Estimated by a model fitted to DFT

* α-GaN, nearest-neighbour pair of interstitial N and a single F interstitial: ML-estimated HSE06 (remark: shallow levels aren't counted) position of the +2/+1 level above the VBM 0.94 eV
* In2O3, P interstitial [+1], bixbyite: ML-r2SCAN activation energy for migration 1.57 eV
* diamond, substitutional Zn on the C site adjacent to O occupying one C site: ML-predicted HSE06 binding energy evaluated at mid-gap 5.29 eV
* alpha-Al2O3, P_O-Re_Al complex: ML-predicted HSE06 energy released by the reaction P_O(0) + Re_Al(+2) → P_O–Re_Al(+2) 1.37 eV
* cubic InP (F-43m), Ba_In-P_In pair: estimated HSE06 binding energy for E_F pinned at the conduction band's bottom 0.61 eV
* hafnon (HfSiO4), C_Hf-Ti_Si pair: surrogate HSE06 (remark: shallow levels aren't counted) transition level below conduction band (-4/-5) 0.48 eV
* zinc-blende GaSb, La substituting for Ga paired with one Na atom in place of a host Ga atom at nearest-neighbour distance: estimated HSE06 binding energy of the -2 complex 0.03 eV
* rutile GeO2 (P42/mnm), nearest-neighbor pair of a F_i interstitial and a gallium atom occupying an oxygen site: ML-estimated HSE06 (remark: shallow levels aren't counted) (+2/0) level measured from the valence band maximum 2.19 eV
* 4H-SiC (P63mc), Zr on C's site next to interstitial vanadium (V, which isn't a vacancy): estimated HSE (remark: shallow levels aren't counted) trap level Et − Ev (0/−1) 3.03 eV
* BN (F-43m), nearest-neighbor pair of P on the B site and a Ge atom occupying a B site: surrogate HSE06 (remark: shallow levels aren't counted) E_C − ε(+1/-1) 0.81 eV
* hexagonal La2O3, Si_La-Mn_i complex: ML-estimated HSE06 (remark: shallow levels aren't counted) +2/+1 level relative to the VBM 3.51 eV
* alpha-quartz SiO2 (P3221), complex of F substituting for O and an extra, interstitial Li atom: ML-predicted HSE06 (remark: shallow levels aren't counted) E(+2/0) − E_VBM 3.75 eV
* beta-Ga2O3, Li interstitial directly beside the Na interstitial: surrogate HSE06 fixed-charge binding energy for Li_i(+1) + Na_i(+1) → Li_i–Na_i(+2) -0.19 eV
* cubic Y2O3 (Ia-3), Cu on Y's site next to interstitial vanadium (V, which isn't a vacancy): surrogate DFT-HSE06 (remark: shallow levels aren't counted) transition level ε(2-/3-) measured from the VBM 5.64 eV
* monoclinic HfO2 (P21/c), extra, interstitial Co atom beside a Sr atom occupying a Hf site: surrogate HSE06 energy released by the reaction Sr_Hf(-2) + Co_i(+2) → Sr_Hf–Co_i(0) 1.3 eV
* HfZrO4 (Pc), nearest-neighbor pair of the O vacancy and a K_Zr substitution, an ordered alloy: ML-HSE06 binding energy at E_F = the conduction band's bottom 0.01 eV
* TaC (Fm-3m), Ni_Ta with a neighbouring V_Ta, rock-salt: ML-r2SCAN migration enthalpy 4.08 eV
* CaF2 (Fm-3m), interstitial Br atom with charge +3, fluorite-type: surrogate r2SCAN hopping barrier for long-range diffusion 1.87 eV
* silicon, silver atom occupying a silicon site paired with substitutional tellurium on the silicon sublattice: ML-HSE06 (remark: shallow levels aren't counted) charge transition level (+2/+1) below the conduction band minimum 1.11 eV
* monoclinic ZrO2, Ca incorporated on the Zr sublattice paired with the vanadium interstitial: estimated HSE06 hybrid DFT (remark: shallow levels aren't counted) charge-state transition level (+/0) referenced to the VBM 2.77 eV
* zinc-blende GaP (F-43m), nearest-neighbor pair of Te substituting for P and substitutional Nb on the Ga sublattice: estimated HSE06 fixed-charge binding energy (q = 0) 0.81 eV
* germanium, Cl_i defect and an extra Ni atom between lattice sites on neighbouring sites: estimated HSE06 reaction energy gain for Cl_i(+1) + Ni_i(0) → Cl_i–Ni_i(+1) 0.26 eV
* wurtzite AlN, C_i defect next to one C atom in place of a host N atom: estimated HSE06 binding energy (positive if they attract) (C_N(-1) + C_i(0) → C_N–C_i(-1)) 1.37 eV
* zinc-blende GaAs, In occupying one Ga site in the first coordination shell of As on the Ga sublattice: ML-HSE06 binding energy (attraction positive) for As_Ga(0) + In_Ga(0) → As_Ga–In_Ga(0) 0.08 eV
* B1 MgO, one Ti atom in place of a host Mg atom paired with S occupying one O site at nearest-neighbour distance: ML-predicted HSE06 binding energy for S_O(0) + Ti_Mg(0) → S_O–Ti_Mg(0) 0.45 eV
* rutile SnO2, Ca_Sn-Sb_Sn complex: ML-predicted HSE06 association energy for Ca_Sn(-2) + Sb_Sn(+1) → Ca_Sn–Sb_Sn(-1) 1.01 eV